Surrogate-model predictions

{"compound": "4H-SiC", "space_group": "P63mc", "system": "Ga at a Si site beside an Au atom occupying a C site", "method": "estimated HSE06", "remark": "shallow levels aren't counted", "ε(0/-1) − E_V [eV]": 1.57}
{"compound": "MgO", "space_group": "Fm-3m", "system": "one Be atom in place of a host Mg atom and Se at a site normally held by O side by side", "method": "surrogate HSE06", "remark": "shallow levels aren't counted", "+1/0 level relative to the VBM [eV]": 1.24}
{"compound": "rutile SnO2", "system": "Be_Sn-Si_O pair", "method": "estimated HSE06", "remark": "shallow levels aren't counted", "+2/0 level relative to the VBM [eV]": 2.38}
{"compound": "monoclinic ZrO2", "system": "1NN complex of Zr at a site normally held by O with Ge occupying one Zr site", "method": "surrogate HSE06", "energy gain upon Ge_Zr(-2) + Zr_O(+1) → Ge_Zr–Zr_O(-1) [eV]": 2.79}
{"compound": "HfZrO4", "space_group": "Pc", "system": "La on the Zr sublattice as a nearest neighbour of B on the Zr sublattice, an ordered alloy", "method": "ML-HSE06", "remark": "shallow levels aren't counted", "+1/0 thermodynamic level below the CBM [eV]": 4.87}
{"compound": "bulk hexagonal BN", "system": "K on B's site next to Mg on B's site", "method": "surrogate HSE06", "neutral binding energy [eV]": 2.32}
{"compound": "rutile TiO2", "space_group": "P42/mnm", "system": "nearest-neighbor pair of a hydrogen interstitial and carbon substituting for oxygen", "method": "estimated HSE06", "remark": "shallow levels aren't counted", "ε(+7/+5) − E_V [eV]": 1.98}
{"compound": "wurtzite BeO", "space_group": "P63mc", "system": "nearest-neighbor pair of magnesium replacing a beryllium atom and gallium at an oxygen site", "method": "ML-estimated HSE06", "remark": "shallow levels aren't counted", "transition level above valence band (-2/-3) [eV]": 7.49}